Surrogate-model predictions

1. 4H-SiC, Zr at a Si site next to a vacancy on the Si site: estimated HSE06 (remark: shallow levels aren't counted) -1/-2 charge-state transition energy above the VBM 2.14 eV
2. monoclinic HfO2 in P21/c, Na occupying one Hf site and Si substituting for Hf on neighbouring sites: surrogate HSE06 (remark: shallow levels aren't counted) transition level for +1/0 relative to the VBM 0.69 eV
3. HfZrO4 in Pc, 1NN complex of Si at a site normally held by Hf with one Cr atom in an interstitial position, an ordered alloy: ML-estimated HSE06 (remark: shallow levels aren't counted) (+2/+1) level measured from the valence band maximum 3.09 eV
4. wurtzite GaN in P63mc, W_Ga substitutional defect with Y at a site normally held by Ga as its nearest neighbour: ML-estimated HSE06 (remark: shallow levels aren't counted) energy of the +2/+1 transition above the valence band top 1.88 eV
5. wurtzite AlN in P63mc, first-neighbour pair formed by O at a site normally held by N and the Cr_i defect: ML-predicted HSE06 (remark: shallow levels aren't counted) transition level for +4/+3 relative to the VBM 0.05 eV
6. α-Al2O3, Ge_Al-Se_O complex: estimated HSE06 (remark: shallow levels aren't counted) -2/-3 ionization level above the VBM 7.6 eV
7. bromellite (BeO), Cu_i interstitial paired with an extra, interstitial Fe atom: ML-HSE06 (remark: shallow levels aren't counted) (+5/+4) level measured from the valence band maximum 0.95 eV
8. low quartz (SiO2), F on O's site next to O on Si's site: estimated HSE06 (remark: shallow levels aren't counted) thermodynamic +1/0 level above the valence band 3.02 eV
9. bulk 2H-MoS2, Cu_Mo substitutional defect and the Nb_Mo substitutional defect side by side: surrogate HSE06 (remark: shallow levels aren't counted) location of ε(-2/-3) above the valence band edge 1.18 eV
10. β-Ga₂O₃, interstitial vanadium atom adjacent to Sr replacing Ga: ML-estimated DFT-HSE06 (remark: shallow levels aren't counted) transition level above valence band (+2/+1) 2.37 eV
11. zinc-blende GaP in F-43m, Be_Ga-C_Ga complex: ML-estimated HSE06 (remark: shallow levels aren't counted) 0/-1 level relative to the VBM 1.9 eV
12. C in Fd-3m, interstitial Cl next to interstitial Co: estimated HSE06 (remark: shallow levels aren't counted) transition level above valence band (0/-1) 5.02 eV
13. InGaZnO4 in P2/m, Ti on In's site next to a vacancy of Zn, an ordered alloy: estimated HSE06 (remark: shallow levels aren't counted) ε(+1/-1) − E_V 0.86 eV
14. diamond cubic Si, interstitial Mn next to interstitial Na: surrogate HSE06 (remark: shallow levels aren't counted) +1/0 thermodynamic level (from VBM) 1.06 eV
15. monoclinic ZrO2 in P21/c, one Li atom in place of a host Zr atom with an interstitial Mn atom as its nearest neighbour: surrogate HSE06 (remark: shallow levels aren't counted) location of ε(-2/-3) above the valence band edge 4.45 eV
16. hexagonal La2O3, Ag substituting for La immediately neighbouring a single O interstitial: surrogate HSE06 (remark: shallow levels aren't counted) location of ε(+1/0) above the valence band edge 0.85 eV